## amorphous SiO2/HfO2 with an oxide layer of 50% B and 50% Bi
ML-DFT-r2SCAN results
remark: a learned potential made the glass; this method failed a lab check; the HfO2 is largely crystalline
threshold shift: -0.60 V

## ZrO_x-inserted amorphous SiO2/HfO2
ML-DFT-r2SCAN results
remark: a learned potential made the glass; this method failed a lab check; the HfO2 is largely crystalline
threshold shift: -0.09 V

## SiO2/HfO2 (amorphous, oxide dipole layer with Nb/Ta = 50/50)
ML-DFT-r2SCAN results
remark: a learned potential made the glass; this method failed a lab check; the HfO2 is largely crystalline
threshold shift: -0.22 V

## SiO2/HfO2 (amorphous, oxide dipole layer with Nb/Pb = 75/25)
ML-DFT-r2SCAN results
remark: a learned potential made the glass; this method failed a lab check; the HfO2 is largely crystalline
threshold shift: -0.36 V